Crystal; Space group; Case; Method; Result
NbIr2Zn2; I4/mmm; -; ML-r2SCAN meta-GGA; density of states at the Fermi level 0.410 per eV per atom
VSn2O4F; P21/c, monoclinic; at 300 K; ML-r2SCAN meta-GGA; heat-capacity-weighted anharmonic linewidth (% of frequency) 4.06
La8CSb3; C2/m, monoclinic; -; ML-r2SCAN+rVV10; C11 77 GPa
RuTa2P6O21; P21/c, monoclinic; -; ML-r2SCAN meta-GGA; r²SCAN bandgap excluding SOC 0.63 eV
Co3Sc3Si2As; P-62m, hexagonal; -; ML-r2SCAN meta-GGA; imaginary part of the interband dielectric function at 1 eV 20.9
Bi2Sr4O; I4mm, tetragonal; substitutional potassium impurity at the bismuth site (K_{Bi}); ML-r2SCAN+rVV10, against HSE06's band edges; deepest defect level measured from the nearest band edge 0.442 eV
Y7Ga16Sb; R-3m; -; ML-r2SCAN meta-GGA; reflectance at 633 nm 63.0 %
ZrSbCl; Pmmn, orthorhombic; -; ML-r2SCAN+rVV10; C11 112 GPa